Rough figures, taken from calculations and perturbed at random.

The short answer is that the approximate r²SCAN+rVV10 with HSE06 band edges VBM of Cu₂GeSe₃ relative to MoO₃ for monoclinic Cu₂GeSe₃(010) deposited on orthorhombic MoO₃(100) is about 2.4 eV.
According to approximate r²SCAN+rVV10 with HSE06 band edges, the VBM of SrTiN₂ relative to In₂Si₂O₇ for P4/nmm SrTiN2(001) on C2/m In2Si2O7(110) equals about 2.18 eV.
The approximate r²SCAN+rVV10 with HSE06 band edges result for the VBM of PdSe₂ relative to Li₃TaO₄ of Pbca PdSe2(001) on C2/c Li3TaO4(001) is 1.8 eV.
What does approximate r²SCAN+rVV10 with HSE06 band edges give for the VBM of SrSb₂O₆ relative to SrBi₂Ta₂O₉ of trigonal SrSb₂O₆(10-12) deposited on orthorhombic SrBi₂Ta₂O₉(100)? about -0.49 eV.
The approximate r²SCAN+rVV10 with HSE06 band edges prediction for the VBM of RuAs₂ relative to BaO₂ of orthorhombic RuAs₂(101) deposited on tetragonal BaO₂(001) is 1.76 eV.
Approximate r²SCAN+rVV10 with HSE06 band edges puts the VBM of SnF₄ relative to Al₂O₃ for tetragonal SnF₄(001) deposited on monoclinic Al₂O₃(100) at about -4.8 eV.
The approximate r²SCAN+rVV10 with HSE06 band edges number for the VBM of TaBO₄ relative to Rb₂Te of zircon-type TaBO₄(100) deposited on cubic Rb₂Te(110) is -2.4 eV.
The approximate r²SCAN+rVV10 with HSE06 band edges data give the VBM of SrY₂O₄ relative to Pd₃P₂S₈ for Pnma SrY2O4(100) on P-3m1 Pd3P2S8(0001) as 1.25 eV.
Entry for orthorhombic Ca₃AsN(100) deposited on chalcopyrite MgGeP₂(110): approximate r²SCAN+rVV10 with HSE06 band edges VBM of Ca₃AsN relative to MgGeP₂ = about 0.9 eV.
What does approximate r²SCAN+rVV10 with HSE06 band edges give for the VBM of KZnF₃ relative to PbClF of Pm-3m KZnF3(100) on P4/nmm PbClF(001)? about 0.25 eV.
The VBM of AlGaN₂ relative to Ca₃BiN that approximate r²SCAN+rVV10 with HSE06 band edges assigns to orthorhombic AlGaN₂(010) [wurtzite (10-10)] deposited on cubic Ca₃BiN(100) is -4.04 eV.
Question: For cubic FeSi(100) deposited on trigonal Er₂O₂Se(0001) (remark: 4f levels left out), what is the VBM of FeSi relative to Er₂O₂Se in approximate r²SCAN+rVV10 with HSE06 band edges? Answer: about 0.55 eV.
Result for rhombohedral MoS₂(0001) deposited on rhombohedral ZnSnF₆(01-12), approximate r²SCAN+rVV10 with HSE06 band edges level, VBM of MoS₂ relative to ZnSnF₆: 5.63 eV.
Based on approximate r²SCAN+rVV10 with HSE06 band edges, the VBM of MnF₂ relative to Si₂CN₄ for P42/mnm MnF2(110) on Aea2 Si2CN4(100) is estimated at about -0.4 eV.
For Fm-3m CeO2(111) on Pmn21 Cu2MgSiSe4(010), the VBM of CeO₂ relative to Cu₂MgSiSe₄ expected from approximate r²SCAN+rVV10 with HSE06 band edges is about -1.77 eV.
